Approximate values: calculated results with some random noise added.

For the barrier to migration in the [1 0 1] direction of interstitial titanium (Tiᵢ) diffusion in monoclinic ZrO₂ (P2₁/c, +4 charge state), approximate r²SCAN yields 2.7 eV.
For the InGaSb₂(001) [zincblende (100)]/cubic CuI(110) interface, approximate r2SCAN+rVV10 with HSE06 band edges gives the valence band lineup (InGaSb₂ measured from CuI) as 0.70 eV.
The approximate r²SCAN data give the lowest energy found at a separation of 3.61 Å relative to the nearest-neighbor pair (charge state 0) for the scandium-fluorine pair (Sc_Zr–F_O) in monoclinic ZrO₂ (P2₁/c) as 0.18 eV.
Turning to the YNiBi(110)/AgGaTe₂(101) interface, the approximate r2SCAN+rVV10 with HSE06 band edges conduction band lineup (YNiBi measured from AgGaTe₂) amounts to about -0.73 eV.
The entry for the vacancy-indium pair (V_Te–In_Cd) in sphalerite-type CdTe records the approximate r²SCAN binding energy for (In_Cd-V_Te)⁺³ from In_Cd⁺¹ + V_Te⁺² (positive = bound) as about -1.2 eV.
The metastable trap level Et − Ev (+1/0) that approximate r²SCAN assigns to the tantalum-silicon pair (Ta_Zr–Si_Zr) in baddeleyite (ZrO₂) is 4.0 eV.
Turning to the a-Ti₀.₅₀Si₀.₅₀/Si contact with Si-site In in the film (wide sample #5, site #1, neighbors 3 × Ti, 3 × Si), the approximate r2SCAN (VASP, unrelaxed, spin orbit: False) impurity segregation energy from the bulk amounts to about -0.8 eV.
Q: What is the approximate r²SCAN lowest energy found at a separation of 4.5 Å relative to the nearest-neighbor pair (charge state -3) for Li on Ga's site next to Zn on Ga's site in wurtzite GaN (P63mc)? A: -0.53 eV.
Going by approximate HSE06, the Em (3D) for Cu migration by the interstitial mechanism in LaAlO3 (R-3c, rhombohedral, charge +1) should be about 1.26 eV.
The unrelaxed work of separation obtained with approximate r²SCAN for amorphous HfO₂ covered by Os₃Nb (remark: a learned potential made the glass) is about 2.90 J m-2.
The binding energy for neutral pair from neutral constituents (positive = bound) obtained with approximate HSE06 for the vacancy-boron pair (V_Ge–B_Si) in zinc-blende Si₀.₅Ge₀.₅ (ordered alloy phase) (remark: B_Si–v_Ge(0) can rearrange into a lower defect; B_Si(-1) can rearrange into a lower defect; v_Ge(0) can rearrange into a lower defect) is 0.52 eV.
Approximate r2SCAN+rVV10 puts the unrelaxed work of separation W_sep for the graphite/monolayer ZrSe₃ junction at about 0.04 J m-2.
Modelling a defect pair of vanadium replacing silicon and phosphorus replacing carbon in 4H-SiC with approximate r²SCAN, one finds that the lowest energy found at a separation of 4.4 Å relative to the nearest-neighbor pair (charge state +2) is 0.74 eV.
Next is the AlAs(110)/ZnGa₂O₄(110) interface, where approximate r2SCAN+rVV10 with HSE06 band edges puts the valence band lineup (AlAs measured from ZnGa₂O₄) at about 2.37 eV.
For reference, the approximate r²SCAN Em (3D) for H migration by the interstitial mechanism in Al (Fm-3m, fcc) is 0.18 eV.
Turning to B_Si in the film at the a-Ti₀.₅₀Si₀.₅₀/Si interface (sample 9, site 5, neighbors: 7 Ti, 1 Si), the approximate r2SCAN (VASP, relaxed) impurity segregation energy from the bulk amounts to about 0.0 eV.
For a system consisting of the In-for-Al or In-for-Ga substitution at the heterointerface of Al₀.₅Ga₀.₅As on (001)-oriented GaAs (1.56×10¹⁴/cm²), the approximate r²SCAN change in the band offsets of Al₀.₅Ga₀.₅As relative to GaAs is about 0.0 eV.
For a vacancy of Al next to interstitial H in wurtzite AlN (P63mc) (remark: v_Al can rearrange into a lower defect), we find the approximate PBE0 binding energy for (V_Al-Hᵢ)⁻¹ from V_Al⁻² + Hᵢ⁺¹ (positive = bound) to be about 3.92 eV.
